# Estimates from a network trained on simulations (not first-principles results)

Be3Zn3P4 (space group Pmm2, no. 25), point defect Ga_i, growth conditions giving the lowest defect formation energy; ML-r2SCAN with HSE06 band edges (remark: further charges may be stable); formation energy with the Fermi level at midgap: 2.86 eV
HfO2/Al3Ir interface; ML-r2SCAN (remark: a learned potential made the glass); work of separation W_sep without relaxation: 2.20 J m-2